Estimated by a model fitted to DFT

Crystal & Method & Work of separation [J/m²] \\
\hline
XeIF7(001) [I4/m] deposited on ZnSnF6(01-12) [R-3] & ML-predicted r2SCAN+rVV10 & 0.22 \\
ScAs(100) [Fm-3m] deposited on TiW(100) [Fd-3m] [bcc (100)] & ML-predicted r2SCAN+rVV10 & 2.24 \\